Estimates, from a fitted model

Columns: ML-estimated work function φ [eV]; ML-estimated polycrystalline bulk modulus [gigapascals]; ML-estimated average atomic volume [Å³]; ML-estimated melting point [kelvins]; ML-estimated Debye temperature [kelvin]
Fe6La, 3.36 98 15.06 1463 322
Mg0.27Ba0.73O, 3.01 80 18.43 1810 316
B6Hf, 5.06 203 8.95 2587 611
Mg3SnTe4, 4.78 37.0 28.8 1260 220
Sr0.09B6La0.91 [Pm-3m], 2.67 170 10.33 2948 748
Ge6Sr, 3.96 59 21.8 833 281
Zn0.65Sn1.35N2, 4.68 138 13.47 1393 443
Bi4Sn4Te13, 5.22 34.9 33.1 826 156
B6Ho, 4.65 168 9.71 2683 614
MnPO3, 4.89 98 11.83 1343 469
Eu0.97Ba0.03S, 2.91 59 26.8 2243 268
Br2C6Cl2H10MnN8, 5.08 15.0 13.15 488 239
La0.08Sr0.92B6 [Pm-3m], 2.95 162 10.65 2737 798
IO, 5.37 14.6 23.6 456 148
La0.6Ca0.4B6, 2.71 175 9.93 2728 860
LaS3, 4.75 54 22.6 1436 282